{"compound": "tetragonal PtAu8", "space_group": "I4/mmm, tetragonal", "method": "ML-DFT (PBEsol)", "electrical resistivity at 300 K [μΩ·cm]": 4.23}
{"compound": "Br impurity in Cu at T = 650 K", "method": "ML-DFT (r2SCAN)", "segregation free energy at grain boundaries (ΔF_seg) [eV]": -1.13}
{"compound": "F-43m GaN (110)/I4/mcm Hf2Si (001) junction", "method": "ML-r²SCAN+rVV10", "remark": "this method failed a lab check", "ideal work of separation [J/m²]": 4.08}
{"compound": "a-SiO2/a-HfO2 interface with U–Ag oxide interlayer (cation ratio 75:25)", "method": "ML-DFT (r2SCAN)", "remark": "a learned potential made the glass; this method failed a lab check; the HfO2 is largely crystalline", "V_th shift [V]": -0.366}
{"compound": "orthorhombic CaAg2Ga", "space_group": "Pnma, orthorhombic", "system": "one silver and one calcium atom with their lattice sites swapped, charge: 0", "method": "ML-DFT (r2SCAN)", "formation energy of a close antisite pair [eV]": 1.28}
{"compound": "P6_3/mmc Re (10-10)/P-3m1 MgO2H2 (0001) junction", "method": "ML-r²SCAN+rVV10", "remark": "this method failed a lab check", "ideal work of separation [J/m²]": 0.65}
{"compound": "hexagonal scandium", "space_group": "P6_3/mmc, hexagonal", "system": "dilute Rh impurity", "method": "ML-DFT (r2SCAN)", "enthalpy of solution from the pure element [eV]": -1.12}
{"compound": "amorphous Ga79C13N8 at 3.324 g/cm³", "method": "ML-r²SCAN+rVV10", "remark": "a learned potential made the glass", "Young's modulus [GPa]": 219}
{"compound": "rhombohedral Zn2SeS", "space_group": "R3m, rhombohedral", "system": "carriers: both", "method": "ML-HSE06 with spin-orbit coupling where it matters, over all directions", "electron effective mass [mₑ]": 0.178}
{"compound": "CaMg4O5", "space_group": "P31c", "method": "ML-r²SCAN+rVV10", "formation energy from the elements [eV atom⁻¹]": -2.98}
{"compound": "tetragonal MgGaAlTe4", "space_group": "I-4, tetragonal", "method": "ML-r²SCAN and r²SCAN+rVV10", "ε_s": 9.6}
{"compound": "Tl (0001)/CaZrO3 (001)", "method": "ML-r²SCAN+rVV10", "remark": "this method failed a lab check", "ideal work of separation [J/m²]": 0.55}
{"compound": "FeHP2O7·7H2O", "space_group": "P-1", "method": "ML-r²SCAN+U+rVV10", "estimated band gap E_g [eV]": 3.20}
{"compound": "cubic disodium selenide", "space_group": "Fm-3m, cubic", "system": "Se vacancy defect", "method": "ML-r²SCAN with HSE06 band edges", "remark": "further charges may be stable", "donor level (0/+) above E_v [eV]": 2.33}
{"compound": "monoclinic diantimony tritelluride", "space_group": "C2/m, monoclinic", "system": "Te interstitial migration, path: the easiest", "method": "ML-r²SCAN+rVV10 on a learned potential's paths", "activation barrier for hopping [eV]": 0.22}
{"compound": "Rb2ZrTe3S12", "space_group": "R-3m", "method": "ML-DFT (r2SCAN)", "effective mass of holes [mₑ]": 1.30}